Learned estimates of DFT results for known or invented materials (not simulated directly).

When trigonal F6 Hg3 Te2 Zr1 in P-3m1 is calculated with ML-r2SCAN+rVV10, the hole mass is 1.9 m_e. We ran an ML model of the study of adsorption in HSE06+D4 (starting from r2SCAN's structures) on the (110) surface of CaPbTi2O6 in P-4 and found that its adsorption energy of OH by HSE06+D4 is 1.0 eV.